cadmium orthogermanate (Cd2GeO4) [Pnma, orthorhombic] by ML-HSEsol -> optical dielectric constant 3.54
ZrO2–largely disordered VTi interface, with 7 interfacial O atoms per nm² by ML-r2SCAN (remark: a learned potential made the glass) -> rigid work of separation 3.62 J/m²
4H SiC(11-20) with a HfS2(0001) overlayer by ML-r2SCAN+rVV10 with HSE06 band edges -> valence band discontinuity ΔEv (positive if higher in the film) -0.38 eV
Ag(111)/Sb2S3(100) by ML-r2SCAN+rVV10 with HSE06 band edges (remark: this method failed a lab check) -> Schottky barrier Φn 0.34 eV
In0.1875Al0.75Ga0.0625As0.375P0.625/Si0.59375Ge0.28125Sn0.125 heterostructure, coherently strained to (110)-oriented In0.375Al0.625As by ML-HSE06 + spin-orbit coupling (remark: this method failed a lab check) -> valence band discontinuity ΔEv (positive if higher in the first layer) -0.85 eV
Ti8Ge2C3N3 [P-3m1, trigonal] by ML-r2SCAN -> shear modulus G 149 GPa
Hg2CdSeS2 [Cmc21] by ML-r2SCAN -> average electron effective mass 0.060 m_e
InP/Cd0.125Mg0.875S0.4375Te0.5625 heterostructure, coherently strained to (001)-oriented ZnTe by ML-HSE06 + spin-orbit coupling (remark: this method failed a lab check) -> valence band discontinuity ΔEv (positive if higher in the first layer) 0.48 eV
K2U2MoO10 [I-4m2, tetragonal], (332) surface plane, from the bulk band edges by ML-r2SCAN -> ionization potential (IP) 6.83 eV
AgNiSn2O6 [C2/m, monoclinic], (001) surface plane by ML-r2SCAN -> surface formation energy 0.50 J/m²
ZrO2–largely disordered CrRh interface, with 7 interfacial O atoms per nm² by ML-r2SCAN (remark: a learned potential made the glass; this method failed a lab check) -> Φm,eff 5.01 eV
Hf3Nb6Te6Rh2Se11 [P-31m, trigonal], (10-10) surface plane by ML-RPBE -> energy of adsorption of OH (GGA-RPBE) -1.32 eV